Within ML-r2SCAN+rVV10 shifted to the HSE06 gap, N<sub>12</sub>H<sub>12</sub>O<sub>3</sub>Pt (space group P-1) is found to have a refractive index at long wavelengths of 1.87.